## Ag₃TaS₄ (P4̄3m)
ML-r2SCAN and r2SCAN+rVV10 results
highest polar LO phonon frequency: 382 cm-1

## NiCuAl₂ (Fm3̄m)
ML-r²SCAN results
modulus of hydrostatic compression: 159 GPa

## Hf₂CoPd (P31m)
ML-r²SCAN results
tensile modulus: 123 GPa

## LiFeN₂O₇ (P2₁)
ML-r2SCAN+U results
single-crystal elastic constant C11: 62 GPa

## CrCoAlC (P-3m1)
ML-r²SCAN results
net spin moment: 0.001 μB per atom

## Gd₇Zr₂Nb₇Si₇PoN₃₀ (C2/c)
ML-r2SCAN+rVV10 shifted to the HSE06 gap results
Abbe number: 10.6

## Li2SnBr4 (C2/m)
ML-r2SCAN+rVV10 results
estimated dE_g/d ln V: 2.06 eV

## Na₆H₂Cl₃F (C2/m)
ML-r2SCAN+rVV10 shifted to the HSE06 gap results
estimated absorption edge offset above Eg: 0.161 eV